indium aluminum arsenide InAl2As3 (No. 156) by ML-HSE06 with spin-orbit coupling where it matters => electron effective mass 0.171 m_e
As10 Fr9 K3 Na6 Sr6 (No. 156) by ML-r²SCAN+rVV10 => electron effective mass 0.196 m_e
barium gadolinium gold selenide BaGdAuSe3 (No. 63) by ML-r²SCAN+rVV10 => electron effective mass 0.91 m_e
rubidium barium yttrium chloride RbBaYCl6 (No. 163) by ML-r²SCAN+rVV10 => electron effective mass 5.8 m_e
TlGeBr3 (P1) by ML-r²SCAN+rVV10 => electron effective mass 0.55 m_e
F6 O12 W5 (No. 1) by ML-r²SCAN+rVV10 => electron effective mass 1.05 m_e
cesium potassium zinc oxide Cs2K4Zn2O5 (No. 12) by ML-r²SCAN+U => electron effective mass 0.41 m_e
La1 Li1 S1 Se1 (No. 14) by ML-r²SCAN+rVV10 => electron effective mass 0.73 m_e
Cl1 H14 N14 Sb1 Sn1 (No. 62) by ML-r²SCAN+rVV10 => electron effective mass 1.51 m_e
Al1 As1 Be2 C1 Mg3 N2 (No. 14) by ML-DFT (r2SCAN) => electron effective mass 0.44 m_e
I1 Na6 S5 Sb1 (No. 9) by ML-DFT (r2SCAN) => electron effective mass 0.58 m_e
SrI2·2H2O (No. 15) by ML-DFT (r2SCAN) => electron effective mass 0.32 m_e
YSb3S6 (P4/nmm) by ML-r²SCAN+rVV10 => electron effective mass 0.30 m_e
FeAsO4·H2O (No. 15) by ML-r²SCAN+U => electron effective mass 21.0 m_e
manganese titanium sulfide Mn2TiS6 (No. 12) by ML-r²SCAN+rVV10 => electron effective mass 1.00 m_e
K2ScSn2PbCl11 (P-31c) by ML-r²SCAN+rVV10 => electron effective mass 7.0 m_e